Neural-network predictions for possibly hypothetical materials (not first-principles results)

compound  symmetry  system  functional  remark  result
P in Pt at 600 K  -  -  ML-r2SCAN meta-GGA  -  free energy of segregation to grain boundaries -1.43 eV
Tm$_{2}$ZnAl$_{9}$  P$\bar{3}$, No. 147  -  ML-r2SCAN meta-GGA  -  bulk modulus 84 GPa
triclinic CaSi$_{2}$O$_{5}$  -  N$_{O}$  ML-HSE06 hybrid DFT  further charges may be stable  transition level above valence band (0/-1) 2.16 eV
RbEuCr2O8  C2/m  -  ML-r2SCAN meta-GGA  -  static dielectric constant 8.4
ordered Na$_{3.5}$Li$_{3.5}$AsN$_{4}$  Pmm2, No. 25  -  ML-HSE06 hybrid DFT  -  electronic permittivity 3.92
As$_{3}$O$_{4}$F  P2$_{1}$/c, No. 14  at a temperature of 300 K  ML-r2SCAN meta-GGA  -  isotopically pure lattice thermal conductivity 1.16 W/(m K)
Mn$_{3}$Sn/a-Al$_{2}$O$_{3}$  -  -  ML-r2SCAN meta-GGA  a learned potential made the glass; this method failed a lab check  effective work function 4.40 eV
film of Re (0001) on C (110) (diamond type)  -  -  ML-r²SCAN+rVV10  this method failed a lab check  work of separation 5.39 J/m²
BaSiO3  R-3m  N on O's site  ML-HSE06 hybrid DFT  further charges may be stable  transition level above valence band (+1/0) 0.99 eV
Ba$_{x}$Pb$_{1-x}$ZrO$_{3}$ (x = 0.5)–Ba$_{0.5}$Sr$_{0.5}$Hf$_{0.75}$Sn$_{0.25}$O$_{3}$ heterointerface on LaInO$_{3}$(001)  -  -  an ML model of a dielectric-dependent hybrid+SOC  this method failed a lab check  electron barrier from the first layer into the second 1.14 eV
maslovite (BiPtTe)  -  (201) face  ML-r2SCAN meta-GGA  -  work function 4.51 eV
Sc2Zn17  R-3m  -  ML-r2SCAN meta-GGA  -  phonon-limited resistivity at 300 K 17.6 μΩ cm
BeSnP2  I-42d  Si on P's site  ML-r²SCAN with HSE06 band edges  further charges may be stable  transition level above valence band (0/-1) 0.43 eV
RuZn$_{2}$  P$\bar{3}$m1, No. 164  (0001) face  ML-RPBE  -  adsorption energy of O by RPBE 0.61 eV
tin (Sn)  I4$_{1}$/amd, No. 141  isolated Li solute atom  ML-r2SCAN meta-GGA  -  heat of solution from its element -0.22 eV
La$_{2}$MoO$_{6}$  I4$_{1}$/acd, No. 142  H$_{i}$  ML-r²SCAN with HSE06 band edges  further charges may be stable  transition level above valence band (+1/0) 3.02 eV